Values estimated by a neural network (not calculations)

Calculations on Zn2CdCs2Se4 [#12] with ML-r2SCAN+rVV10 yield a CBM effective mass of 0.255 m_e.
Calculations on RbAg2TaSe4 [I222] with ML-r2SCAN+rVV10 yield a CBM effective mass of 1.20 m_e.